# Neural-network predictions for materials that may not exist

Formula & Symmetry & Case & Functional & Remark & Result \\
\hline
ScGa on an indium phosphide (110) substrate & - & - & ML-r2SCAN & - & interfacial energy γ -0.76 J/m2 \\
orthorhombic ScSn2Ge2Pt8Rh & Pnma & - & ML-r2SCAN & - & incompressibility 183 GPa \\
vanadium disulfide/bismuth oxyiodide monolayer contact & - & - & ML-r2SCAN+rVV10 & - & work per unit area to rigidly separate the interface 0.26 J/m2 \\
a-Ge0.25Sb0.31Te0.39Se0.05 & - & - & ML-HSE06 & a learned potential made the glass & estimated band gap excluding tail states 1.21 eV \\
cubic scandium trialuminide (111) on a hexagonal indium nitride (11-20) substrate & - & - & ML-r2SCAN+rVV10 with HSE06 band edges & this method failed a lab check & electron Schottky barrier -0.83 eV \\
monolayer WSSe (Se side down) on TiC(100) & - & - & ML-r2SCAN+rVV10 with HSE06 band edges & this method failed a lab check & electron Schottky barrier 1.20 eV \\
rhombohedral Sb & R-3m & Mg at infinite dilution & ML-r2SCAN+rVV10 & - & enthalpy of dissolution of the solute from its elemental form 0.00 eV \\
vanadium diselenide/zirconium diselenide monolayer contact & - & - & ML-r2SCAN+rVV10 & - & work per unit area to rigidly separate the interface 0.27 J/m2 \\
cubic KLaMn2O6 & Fm-3m & - & ML-r2SCAN+U & - & E_f -2.42 eV atom⁻¹ \\
amorphous silicon zirconium oxynitride (Zr/(Si+Zr) = 0.48, N/(N+O) = 0.75) & - & - & ML-r2SCAN with HSE06's shift & a learned potential made the glass; this method failed a lab check & estimated Tauc-plot optical bandgap 3.27 eV \\
largely disordered NiPb/a-HfO2, with 2 interfacial O atoms per nm² & - & - & ML-r2SCAN & a learned potential made the glass; this method failed a lab check & effective metal work function 4.54 eV \\
NaCdSb & P63mc & at 300 K & ML-r2SCAN+rVV10 & - & κ_L (isotopically pure) 1.13 W m⁻¹ K⁻¹ \\
amorphous Y55Al45 oxide & - & - & ML-r2SCAN+rVV10 & a learned potential made the glass & formation energy per atom -3.58 eV atom⁻¹ \\
monoclinic Sc2CrF8 & C2/m & - & ML-r2SCAN+U & - & incompressibility 97 GPa \\
CaMn2Al6Ga3 & P31m & - & ML-r2SCAN & - & E_f -0.19 eV atom⁻¹ \\
half-Heusler niobium iron antimonide (110)/orthorhombic tetraindium tritelluride (010) heterostructure & - & - & ML-r2SCAN+rVV10 with HSE06 band edges & - & hole barrier from the film into the substrate -0.28 eV \\
amorphous SiO2/HfO2 with an oxide layer of 75% B and 25% Sm & - & - & ML-r2SCAN & a learned potential made the glass; this method failed a lab check; the HfO2 is largely crystalline & change in threshold voltage -0.273 V \\
BeSiAs2 & C2/m & interstitial Be & ML-HSE06 & further charges may be stable & charge-state transition level (−1/0) referenced to the VBM 1.19 eV \\
orthorhombic NbOBr3 & Pnma & - & ML-G0W0 with spin-orbit coupling & - & estimated band gap E_g 3.54 eV \\
amorphous tantalum lanthanum boron oxynitride (La/(Ta+La+B) = 0.29, B/(Ta+La+B) = 0.17, N/(N+O) = 0.38) & - & - & ML-r2SCAN & a learned potential made the glass & static relative permittivity ε_r 21.7 \\
SmRuGe & P4/nmm & (103) surface & ML-r2SCAN & - & WF 3.70 eV \\
rhombohedral SiSc2Cu9(0001) surface & R-3m & - & an ML model of the study of adsorption in HSE06+D4 (starting from r2SCAN's structures) & - & HCOO adsorption energy (HSE06+D4) -2.69 eV \\
Sr5Ge3 on a germanium(001) substrate & - & - & ML-r2SCAN with HSE06 band edges & this method failed a lab check & electron Schottky barrier 0.50 eV \\
zinc(0001)/gallium telluride monolayer contact & - & - & ML-r2SCAN+rVV10 & - & work per unit area to rigidly separate the interface 0.35 J/m2 \\